Machine-learning estimates, not calculations

formula	method	remark	result
Cu(111) (Fm-3m) on a Nb(100) (Im-3m) substrate	ML-estimated r²SCAN+rVV10	-	ideal work of separation (W_sep) 3.4 J/m^2
P3121 GaPO4(0001) on R-3 NiTiO3(0001)	ML-estimated r²SCAN+rVV10	-	ideal work of separation (W_sep) 2.5 J/m^2
RbTbS2(10-14) (R-3m) on a ScNiSb(110) (F-43m) substrate	ML-estimated r²SCAN+rVV10	-	ideal work of separation (W_sep) 0.9 J/m^2
Mo-terminated Mo2B(001) (CuAl2 type)/Ba(110) interface	ML-estimated r²SCAN+rVV10	this method has passed no lab check, and failed one on pairs that react	separation work 1.9 J/m^2
YP(100) (Fm-3m) on an YCu5(10-10) (P6/mmm) substrate	ML-estimated r²SCAN+rVV10	-	ideal work of separation (W_sep) 1.6 J/m^2
Hf5Ge3(10-10) (P63/mcm) on a Cs(110) (Im-3m) substrate	ML-estimated r²SCAN+rVV10	-	ideal work of separation (W_sep) 0.9 J/m^2
MgB2(10-11) (P6/mmm) on a TlBiTe2(10-14) (R-3m) substrate	ML-estimated r²SCAN+rVV10	this method failed a lab check: work of separation	ideal work of separation (W_sep) 1.2 J/m^2
NdS(100) (Fm-3m) on a TiAl(110) (P4/mmm) substrate	ML-estimated r²SCAN+rVV10	-	ideal work of separation (W_sep) 1.9 J/m^2
Pd3S(001) (Cmcm) on a ScGe(111) (Cmcm) substrate	ML-estimated r²SCAN+rVV10	-	ideal work of separation (W_sep) 2.6 J/m^2
Mo2N(001) (I41/amd) on an IrF3(10-11) (R-3c) substrate	ML-estimated r²SCAN+rVV10	this method failed a lab check: work of separation	ideal work of separation (W_sep) 3.1 J/m^2
Co(0001) (P63/mmc) on a TaSi2(0001) (P6422) substrate	ML-estimated r²SCAN+rVV10	-	ideal work of separation (W_sep) 4.5 J/m^2
Zr5Te4(110) (I4/m) on a RbN3(101) (I4/mcm) substrate	ML-estimated r²SCAN+rVV10	this method failed a lab check: work of separation	ideal work of separation (W_sep) 0.6 J/m^2
BaNb2O6(001) (C2221) on a RbF(100) (Fm-3m) substrate	ML-estimated r²SCAN+rVV10	-	ideal work of separation (W_sep) 1.2 J/m^2
I4/mmm MoSi2(101) on I-42m Cu2CdGeTe4(110)	ML-estimated r²SCAN+rVV10	this method failed a lab check: work of separation	ideal work of separation (W_sep) 1.4 J/m^2
W2B(101) (CuAl2 type)/V(110) interface	ML-estimated r²SCAN+rVV10	this method has passed no lab check, and failed one on pairs that react	separation work 5.7 J/m^2
Ba2ZrO4(001) (I4/mmm) on a CaCl2(010) (Pnnm) substrate	ML-estimated r²SCAN+rVV10	-	ideal work of separation (W_sep) 0.4 J/m^2